Surrogate-model predictions

Crystal	Symmetry	Case	Theory	Remark	Result
wurtzite ZnO	P63mc	interstitial Cu next to interstitial Zn	ML-estimated HSE06	-	binding energy (positive if they attract) (Cu_i(+2) + Zn_i(+2) → Cu_i–Zn_i(+4)) -1.49 eV
bulk 2H-molybdenum(IV) sulfide	-	Br hopping between interstitial positions, q=+3	surrogate HSE06	-	migration barrier 1.11 eV
diamond-cubic Ge	Fd-3m	N on Ge's site next to interstitial Cu	estimated HSE06	-	binding energy (positive if they attract) (between neutral defects) 1.48 eV
disilicon dinitride oxide (Si2N2O)	#36	Mg at the Si position adjacent to a N vacancy defect	surrogate HSE06	shallow levels aren't counted	transition level above valence band (-1/-2) 5.17 eV